Rough figures, taken from calculations and perturbed at random.

We report the approximate DFT (r2SCAN) lowest energy found at a separation of 3.85 Å relative to the nearest-neighbor pair (charge state -1) for a Pt substitutional complexed with a Sb substitutional (PtSi–SbSi) in diamond cubic Si (Fd-3m) as -0.11 eV.
According to approximate DFT (r2SCAN), the lowest energy found at a separation of 4.24 Å relative to the nearest-neighbor pair (charge state +1) for a substitutional F impurity at the O site complexed with a substitutional Ti impurity at the Hf site (FO–TiHf) in hafnon (HfSiO4) equals -0.1 eV.
Going by approximate DFT (r2SCAN), the lowest energy found at a separation of 4.45 Å relative to the nearest-neighbor pair (charge state -2) for C on O's site next to Ti on Hf's site in monoclinic HfO2 (P21/c) should be about 0.52 eV.
We report the approximate DFT (r2SCAN) lowest energy found at a separation of 4.21 Å relative to the nearest-neighbor pair (charge state +2) for a substitutional Sc impurity at the Mg site complexed with a substitutional Sc impurity at the Mg site (ScMg–ScMg) in MgO (Fm-3m) as -0.2 eV.
The approximate DFT (r2SCAN) lowest energy found at a separation of 5.55 Å relative to the nearest-neighbor pair (charge state 0) for a substitutional Ga impurity at the Si site complexed with a substitutional P impurity at the Si site (GaSi–PSi) in zinc-blende SiGe (F-43m, compositionally ordered alloy) (remark: Ga_Si–P_Si(0) can rearrange into a lower defect) is about 0.27 eV.
In this work, the lowest energy found at a separation of 3.3 Å relative to the nearest-neighbor pair (charge state +1) for a substitutional S impurity at the O site complexed with a substitutional Si impurity at the Ga site (SO–SiGa) in β-Ga2O3 (C2/m) at the approximate DFT (r2SCAN) level is -0.27 eV.
Note that the approximate DFT (r2SCAN) lowest energy found at a separation of 5.28 Å relative to the nearest-neighbor pair (charge state 0) for a substitutional P impurity at the Se site complexed with a substitutional Re impurity at the W site (PSe–ReW) in 2H-WSe2 (P63/mmc) is 0.03 eV.
Result for a substitutional In impurity at the Ga site complexed with a N vacancy (InGa–VN) in wurtzite GaN, approximate DFT (r2SCAN) level, lowest energy found at a separation of 3.23 Å relative to the nearest-neighbor pair (charge state +3): -0.11 eV.
The lowest energy found at a separation of 3.15 Å relative to the nearest-neighbor pair (charge state +1) that approximate DFT (r2SCAN) assigns to a substitutional P impurity at the C site complexed with a substitutional Ti impurity at the Si site (PC–TiSi) in 4H-SiC (P63mc) is about 0.35 eV.
Entry for a substitutional Ge impurity at the Si site complexed with a substitutional N impurity at the O site (GeSi–NO) in alpha-quartz SiO2: approximate DFT (r2SCAN) lowest energy found at a separation of 3.62 Å relative to the nearest-neighbor pair (charge state -1) = 0.36 eV.
Here the lowest energy found at a separation of 4.49 Å relative to the nearest-neighbor pair (charge state -4) for a substitutional C impurity at the O site complexed with a substitutional Mg impurity at the Hf site (CO–MgHf) in m-HfO2 is given by approximate DFT (r2SCAN) as about -0.63 eV.
We consider a substitutional N impurity at the O site complexed with a Si-on-Hf antisite (NO–SiHf) in zircon-type HfSiO4, for which the approximate DFT (r2SCAN) lowest energy found at a separation of 4.35 Å relative to the nearest-neighbor pair (charge state -1) is 0.89 eV.
At the approximate DFT (r2SCAN) level, the lowest energy found at a separation of 4.67 Å relative to the nearest-neighbor pair (charge state -2) for an oxygen–tin divacancy (VO–VSn) in rutile SnO2 (remark: v_O–v_Sn can rearrange into a lower defect) is about 1.4 eV.
For a substitutional Cl impurity at the O site complexed with a substitutional Ti impurity at the Ga site (ClO–TiGa) in β-Ga2O3, the lowest energy found at a separation of 3.65 Å relative to the nearest-neighbor pair (charge state +2) expected from approximate DFT (r2SCAN) is -0.48 eV.
Next is a substitutional F impurity at the O site complexed with a Hf vacancy (FO–VHf) in HfSiO4 (I41/amd), where approximate DFT (r2SCAN) puts the lowest energy found at a separation of 4.04 Å relative to the nearest-neighbor pair (charge state -3) at about 1.4 eV.
Here the lowest energy found at a separation of 4.13 Å relative to the nearest-neighbor pair (charge state 0) for F on O's site next to N on O's site in bixbyite In2O3 (Ia-3) is given by approximate DFT (r2SCAN) as 0.15 eV.
The short answer is that the approximate DFT (r2SCAN) lowest energy found at a separation of 3.85 Å relative to the nearest-neighbor pair (charge state +1) for a N-vacancy complex (NSi–VSi) in Si-I is about 1.8 eV.
